glassy Ta–Ti–Bi–O (16.7 at.% Ta, 8.8 at.% Ti, 6 at.% Bi and 68.5 at.% O) / ML-r2SCAN with HSE06's shift (remark: a learned potential made the glass; this method failed a lab check) / estimated Tauc band gap 4.1 eV
glassy TiSe (atomic ratio Ti:Se = 17:83) / ML-r2SCAN with HSE06's shift (remark: a learned potential made the glass; this method failed a lab check) / estimated Tauc band gap 1.4 eV
glassy Zr–Si–Hf–O (29.3 at.% Zr, 2 at.% Si, 2 at.% Hf and 66.7 at.% O) / ML-r2SCAN with HSE06's shift (remark: a learned potential made the glass; this method failed a lab check) / estimated Tauc band gap 5.1 eV
glassy W–Zr–O (23.3 at.% W, 2.3 at.% Zr and 74.4 at.% O) / ML-r2SCAN with HSE06's shift (remark: a learned potential made the glass; this method failed a lab check) / estimated Tauc band gap 4.0 eV
glassy AsSbTe (atomic ratio As:Sb:Te = 28:43:29) / ML-r2SCAN with HSE06's shift (remark: a learned potential made the glass; this method failed a lab check) / estimated Tauc band gap 0.4 eV
glassy Ti–Ga–La–Hf–O (21.5 at.% Ti, 6.3 at.% Ga, 5.3 at.% La, 2.1 at.% Hf and 64.7 at.% O) / ML-r2SCAN with HSE06's shift (remark: a learned potential made the glass; this method failed a lab check) / estimated Tauc band gap 4.2 eV
glassy Ti–P–Mg–O (17.4 at.% Ti, 12 at.% P, 2.9 at.% Mg and 67.7 at.% O) / ML-r2SCAN with HSE06's shift (remark: a learned potential made the glass; this method failed a lab check) / estimated Tauc band gap 4.2 eV
glassy Si–Zr–Al–O (29 at.% Si, 2.4 at.% Zr, 2.4 at.% Al and 66.3 at.% O) / ML-r2SCAN with HSE06's shift (remark: a learned potential made the glass; this method failed a lab check) / estimated Tauc band gap 6.1 eV
glassy Hf–Sc–Nb–O (16.3 at.% Hf, 13.6 at.% Sc, 4.9 at.% Nb and 65.2 at.% O) / ML-r2SCAN with HSE06's shift (remark: a learned potential made the glass; this method failed a lab check) / estimated Tauc band gap 4.5 eV
glassy SnGeAsSb (atomic ratio Sn:Ge:As:Sb = 17:43:22:18) / ML-r2SCAN with HSE06's shift (remark: a learned potential made the glass; this method failed a lab check) / estimated Tauc band gap 0.3 eV
amorphous Al55B39Ca6 oxide / ML-r2SCAN with HSE06's shift (remark: a learned potential made the glass; this method failed a lab check) / estimated Tauc band gap 6.5 eV
glassy GaGeSe (atomic ratio Ga:Ge:Se = 16:21:63) / ML-r2SCAN with HSE06's shift (remark: a learned potential made the glass; this method failed a lab check) / estimated Tauc band gap 1.5 eV
glassy AgSe (atomic ratio Ag:Se = 4:96) / ML-r2SCAN with HSE06's shift (remark: a learned potential made the glass; this method failed a lab check) / estimated Tauc band gap 1.2 eV
glassy Si–Te–O (23.3 at.% Si, 10 at.% Te and 66.7 at.% O) / ML-r2SCAN with HSE06's shift (remark: a learned potential made the glass; this method failed a lab check) / estimated Tauc band gap 4.1 eV
glassy Si–Mg–Ba–O–N (34.3 at.% Si, 6.4 at.% Mg, 1.7 at.% Ba, 19.6 at.% O and 38 at.% N) / ML-r2SCAN with HSE06's shift (remark: a learned potential made the glass; this method failed a lab check) / estimated Tauc band gap 4.8 eV
amorphous Hf62B22Al8Si8 oxide / ML-r2SCAN with HSE06's shift (remark: a learned potential made the glass; this method failed a lab check) / estimated Tauc band gap 5.7 eV
glassy Y–Sr–Hf–O (20.7 at.% Y, 16.5 at.% Sr, 5.1 at.% Hf and 57.7 at.% O) / ML-r2SCAN with HSE06's shift (remark: a learned potential made the glass; this method failed a lab check) / estimated Tauc band gap 4.9 eV
glassy Ta–Hf–Al–O (17.9 at.% Ta, 7.2 at.% Hf, 6.3 at.% Al and 68.6 at.% O) / ML-r2SCAN with HSE06's shift (remark: a learned potential made the glass; this method failed a lab check) / estimated Tauc band gap 4.8 eV
amorphous Si80Al20 oxynitride with 40% N / ML-r2SCAN with HSE06's shift (remark: a learned potential made the glass; this method failed a lab check) / estimated Tauc band gap 5.4 eV
amorphous Ge22As10Sb8Te60 / ML-r2SCAN with HSE06's shift (remark: a learned potential made the glass; this method failed a lab check) / estimated Tauc band gap 0.6 eV
glassy Si–Al–O–N (29.8 at.% Si, 10.5 at.% Al, 28.7 at.% O and 31.1 at.% N) / ML-r2SCAN with HSE06's shift (remark: a learned potential made the glass; this method failed a lab check) / estimated Tauc band gap 5.1 eV
glassy Al–Pb–Ti–La–O (12.4 at.% Al, 10 at.% Pb, 9.2 at.% Ti, 8.4 at.% La and 59.8 at.% O) / ML-r2SCAN with HSE06's shift (remark: a learned potential made the glass; this method failed a lab check) / estimated Tauc band gap 3.8 eV
amorphous Si90Ni10 oxynitride with 12% N / ML-r2SCAN with HSE06's shift (remark: a learned potential made the glass; this method failed a lab check) / estimated Tauc band gap 5.2 eV
glassy Hf–Zr–Si–O (21.7 at.% Hf, 7.7 at.% Zr, 4 at.% Si and 66.7 at.% O) / ML-r2SCAN with HSE06's shift (remark: a learned potential made the glass; this method failed a lab check) / estimated Tauc band gap 5.4 eV